Surrogate-model predictions for possibly hypothetical materials.

formula	symmetry	system	functional	formation energy [eV]
Sc9Ru4Al2Ge	P4/mmm	neutral missing Sc atom (VSc), Sc-rich regime	ML-DFT (r2SCAN)	1.36